All values below are estimates from a machine-learned model of what the named method would give, not calculations or measurements. Some random noise has been added.

The value we adopt for the ML-predicted DFT-r2SCAN relaxed adhesion energy (work per area to split the interface, minimized over which surface keeps the impurity) of Nb(110) in contact with Mo₂C(111) across an interface containing an amount of N equivalent to 1.00 ML (remark: not checked against measurements) is about 1.0 J/m2.
For the Ru(0001)/CaF₂(111) interface with 9.0e14 atoms/cm² of F (remark: not checked against measurements), the ML-predicted DFT-r2SCAN work of adhesion (energy per area to part the interface into relaxed surfaces, leaving the impurity where the energy is lower) is 0.60 J/m2.
For the Fe(110)/Pd-terminated PdCoO₂(0001) interface after the addition of 2.9e14 P atoms per square centimetre (remark: not checked against measurements), ML-predicted DFT-r2SCAN gives the work of separation (relaxed, with the impurity staying on whichever surface gives the lower energy) as 3.93 J/m2.
Next is the In(101)/B-terminated MgB₂(0001) interface with 12.3 atoms of S per square nanometre (remark: this method has passed no lab check, and failed one on pairs that react), where ML-predicted r²SCAN+rVV10 puts the separation energy per unit area (after relaxation, impurity kept on the side that minimizes the energy) at about 1.2 J/m2.
We consider Cu(001) on MoSi₂(001) with an amount of H equivalent to 0.12 ML trapped beneath the film (remark: this method has passed no lab check, and failed one on pairs that react), for which the ML-predicted r²SCAN+rVV10 relaxed separation work is 3.2 J/m2.
Method: ML-predicted r²SCAN+rVV10; property: relaxed work of separation; structure: an overlayer of Bi(0001) on YB₆(111) with Cl at a dose of 8.7e14 cm^-2 at the buried interface (remark: this method has passed no lab check, and failed one on pairs that react); value: about 0.57 J/m2.
For LiF(110) coated with Nb(110), with a sheet density of 3.0e14 Cl atoms per cm² at the boundary (remark: not checked against measurements), the relaxed interfacial work of separation at the ML-predicted DFT-r2SCAN level of theory is about 0.2 J/m2.
With the ML-predicted DFT-r2SCAN functional, the relaxed adhesion energy (work per area to split the interface, minimized over which surface keeps the impurity) for an overlayer of Sb(0001) on LaGaO₃(120) with a sheet density of 4.7e14 Ti atoms per cm² at the buried interface (remark: not checked against measurements) works out to 0.9 J/m2.
With exchange and correlation described by ML-predicted r²SCAN+rVV10, the relaxed adhesion energy (work per area to split the interface, minimized over which surface keeps the impurity) for the Ir(111)/Ru-terminated RuSi(111) interface after the addition of 6.8 atoms/nm² of O (remark: this method has passed no lab check, and failed one on pairs that react) is 1.9 J/m2.
The relaxed separation work (lower of the values for leaving the impurity on the film or on the substrate) for the interface between Cd(0001) and polar orthorhombic hafnia-type ZrO₂(100) containing P at 0.20 monolayer coverage (remark: not checked against measurements), according to ML-predicted DFT-r2SCAN, is 0.3 J/m2.
Method: ML-predicted DFT-r2SCAN; property: work of separation; structure: Ag(001)/quartz-type SiO₂(0001) with 1.3e15 atoms/cm² of F between film and substrate (remark: not checked against measurements); value: 0.06 J/m2.
Applied to Al₃Sc(111) deposited over F at a dose of 1.3e15 cm^-2 on WSi₂(001) (remark: not checked against measurements), ML-predicted DFT-r2SCAN gives the relaxed separation energy per unit area as 0.1 J/m2.
With the ML-predicted DFT-r2SCAN functional, the interfacial work of separation (both surfaces relaxed, impurity retained by the one that binds it more strongly) for the Cr(110)/baddeleyite-type ZrO₂(111) stack with Cl at 6.1 atoms per nm² between the layers (remark: not checked against measurements) works out to 0.2 J/m2.
